Estimates from a network trained on simulations for known or invented materials.

C10F5Cl4OS2 (#166) / ML-r²SCAN+rVV10 / electron effective mass 4.4 electron masses